About these data: all values are estimated by a machine-learned model of the named method and are neither calculated nor measured. Some random noise has been added.

We consider a monovacancy with two Be and one Sn substituted in its first shell in diamond cubic Si (Fd-3m), for which the surrogate hybrid DFT (HSE06) total binding energy (energy released on assembling the neutral cluster from isolated neutral defects) is 4.2 eV.
System: the complex formed by Sb substituting for Si and Cu substituting for Si in zinc-blende SiGe (alloy in an ordered configuration); functional: surrogate hybrid DFT (HSE06); binding energy E_b (neutral pair from neutral constituents, energy released on pairing): 1.05 eV.
Next is the NiGe/Ge(001) heterointerface hosting sulfur at an interstitial site (remark: an idealized interface), where surrogate DFT (r2SCAN) puts the interfacial segregation energy (energy at the preferred interface site, taking the semiconductor interior as zero) at -1.0 eV.
With exchange and correlation described by surrogate DFT (r2SCAN), the interface segregation energy (referenced to the dopant inside the semiconductor, negative if the best interface site attracts it) for a single hydrogen interstitial at the Cr (bcc)/Si(001) interface (remark: an idealized interface) is -1.45 eV.
For the RuAl(110)-on-WC-terminated W2C(110) (ζ-Fe2N type) interface carrying 0.58 ML of carbon (remark: this method has passed no lab check, and failed one on pairs that react), we find the surrogate r2SCAN+rVV10 interfacial work of separation (both surfaces relaxed, impurity retained by the one that binds it more strongly) to be about 3.64 J m⁻².
The surrogate r2SCAN+rVV10 value of the relaxed separation energy per unit area for Bi(0001) on CoSi2(111) (fluorite type) with 0.43 ML of fluorine between them (remark: this method has passed no lab check, and failed one on pairs that react) is 0.7 J m⁻².
Estimated relaxed work of separation for the Mo(110)/TaN(001) (rock salt structure) junction incorporating carbon at a coverage of 0.79 ML (remark: this method has passed no lab check, and failed one on pairs that react) (surrogate r2SCAN+rVV10): about 3.34 J m⁻².
The short answer is that the surrogate r2SCAN+rVV10 work of separation after relaxation for a layer of W(110) on a substrate of S-terminated Ti2SC(0001) (211 MAX type) with 13.6 atoms/nm² of fluorine sandwiched between them (remark: this method has passed no lab check, and failed one on pairs that react) is 0.4 J m⁻².
The surrogate hybrid DFT (HSE06) number for the incremental binding energy (separate cluster and interstitial minus the combined complex, all neutral) of the defect in diamond cubic elemental silicon made by adding interstitial oxygen to a monovacancy with one S substituted in its first shell is about 2.4 eV.
Property: binding energy (positive if they attract) (between neutral defects); system: the (Y<sub>Si</sub>–H<sub>i</sub>) defect complex in zincblende GeSi (F-43m, #216, an ordered alloy); surrogate hybrid DFT (HSE06) value: about 2.3 eV.
